Within ML-PBE0, scheelite-type rubidium perrhenate is found to have a static εr of 4.94.
Within ML-HSE06 hybrid DFT, PbLuInO4 [Pca2_1] is found to have a static εr of 25.9.
copper(II) tantalate (CuTa2O6) [Pmmm] was studied in ML-r²SCAN and HSE06, where its static εr equals 69.
WMo3O2S6 [P-6m2] was studied in ML-r²SCAN and r²SCAN+rVV10, where its static εr equals 11.2.
Within ML-r²SCAN and r²SCAN+rVV10, BPSe3 [P-3] is found to have a static εr of 7.5.
Within ML-r²SCAN and r²SCAN+rVV10, CaMgBiI [R-3m] is found to have a static εr of 11.2.
Within ML-r2SCAN meta-GGA, Zn6Ge7SbAs19 [Pm] is found to have a static εr of 15.9.
PaInTe2S7 [P2_1/c] was studied in ML-DFT (PBEsol), where its static εr equals 22.3.